interface between Sc3RuC4 and silicon(111) / ML-r²SCAN with HSE06 band edges (remark: this method failed a lab check) / electron injection barrier: 0.35 eV
interface between titanium trialuminide and germanium(001) / ML-r²SCAN with HSE06 band edges (remark: this method failed a lab check) / electron injection barrier: 0.43 eV
interface between Pt2Ga3 and aluminum arsenide (001) / ML-r²SCAN with HSE06 band edges (remark: this method failed a lab check) / electron injection barrier: 0.97 eV
interface between ScRu and β-Ga2O3(100) / ML-r²SCAN with HSE06 band edges (remark: this method failed a lab check) / electron injection barrier: 0.04 eV
Cd on AlN(000-1) / ML-r²SCAN with HSE06 band edges (remark: this method failed a lab check) / electron injection barrier: 3.84 eV
interface between TaSn2 and zinc sulfide (001) / ML-r²SCAN with HSE06 band edges (remark: this method failed a lab check) / electron injection barrier: 1.45 eV
interface between platinum dialuminide and gallium arsenide (110) / ML-r²SCAN with HSE06 band edges (remark: this method failed a lab check) / electron injection barrier: 0.70 eV
interface between Pd2B and AlGaSb2(110) / ML-r²SCAN with HSE06 band edges (remark: this method failed a lab check) / electron injection barrier: 0.44 eV
NbIr3 on AlGaSb2(110) / ML-r²SCAN with HSE06 band edges (remark: this method failed a lab check) / electron injection barrier: 0.46 eV
Pd3Pb on Si(001), with segregated Ca / ML-r²SCAN with HSE06 band edges (remark: this method failed a lab check) / electron injection barrier: 0.49 eV
Hf5Si3 on Si(001), with segregated Zr / ML-r²SCAN with HSE06 band edges (remark: this method failed a lab check) / electron injection barrier: 0.27 eV
interface between LaPt5 and germanium(110) / ML-r²SCAN with HSE06 band edges (remark: this method failed a lab check) / electron injection barrier: 0.66 eV
interface between Hf2Au and zinc selenide (001) / ML-r²SCAN with HSE06 band edges (remark: this method failed a lab check) / electron injection barrier: 0.87 eV
Zr2Si on ZnO(000-1) / ML-r²SCAN with HSE06 band edges (remark: this method failed a lab check) / electron injection barrier: 0.13 eV
Ru on GaN(0001) / ML-r²SCAN with HSE06 band edges (remark: this method failed a lab check) / electron injection barrier: 1.78 eV
interface between Mo3S4 and germanium(111) / ML-r²SCAN with HSE06 band edges (remark: this method failed a lab check) / electron injection barrier: 0.49 eV
interface between Sc3Si5 and H-terminated diamond(111) / ML-r²SCAN with HSE06 band edges (remark: this method failed a lab check) / electron injection barrier: 4.70 eV
ZrRu on ZnO(0001) / ML-r²SCAN with HSE06 band edges (remark: this method failed a lab check) / electron injection barrier: -0.67 eV
interface between Zr2Cu and diamond(111) / ML-r²SCAN with HSE06 band edges (remark: this method failed a lab check) / electron injection barrier: 4.05 eV
interface between ZrMo2 and germanium(110) / ML-r²SCAN with HSE06 band edges (remark: this method failed a lab check) / electron injection barrier: 0.50 eV
NbRh on ZnO(000-1) / ML-r²SCAN with HSE06 band edges (remark: this method failed a lab check) / electron injection barrier: 0.03 eV
interface between TaRh3 and InAlAs2(001) / ML-r²SCAN with HSE06 band edges (remark: this method failed a lab check) / electron injection barrier: 0.66 eV
interface between chromium diphosphide and InAlP2(001) / ML-r²SCAN with HSE06 band edges (remark: this method failed a lab check) / electron injection barrier: 1.17 eV
interface between NbNi3 and diamond(111) / ML-r²SCAN with HSE06 band edges (remark: this method failed a lab check) / electron injection barrier: 4.29 eV
interface between LaRh2 and zinc sulfide (001) / ML-r²SCAN with HSE06 band edges (remark: this method failed a lab check) / electron injection barrier: 0.84 eV
interface between nickel triphosphide and 6H-SiC(000-1) / ML-r²SCAN with HSE06 band edges (remark: this method failed a lab check) / electron injection barrier: 0.89 eV
interface between AuGa2 and InAlP2(001) / ML-r²SCAN with HSE06 band edges (remark: this method failed a lab check) / electron injection barrier: 1.26 eV
Fe3Si on H-terminated diamond(110) / ML-r²SCAN with HSE06 band edges (remark: this method failed a lab check) / electron injection barrier: 4.91 eV
interface between Ni2In3 and silicon(001), with segregated Ti / ML-r²SCAN with HSE06 band edges (remark: this method failed a lab check) / electron injection barrier: 0.47 eV
interface between nickel monoboride and diamond(001) / ML-r²SCAN with HSE06 band edges (remark: this method failed a lab check) / electron injection barrier: 4.51 eV
interface between TaIr and aluminum phosphide (001) / ML-r²SCAN with HSE06 band edges (remark: this method failed a lab check) / electron injection barrier: 0.63 eV
interface between ScNiSi and aluminum antimonide (001) / ML-r²SCAN with HSE06 band edges (remark: this method failed a lab check) / electron injection barrier: 0.85 eV